Surrogate-model predictions (not simulated directly):

When orthorhombic Na3BaSr2As2P (space group #38) is calculated with ML-r2SCAN+rVV10, the modulus of rigidity is 28 GPa.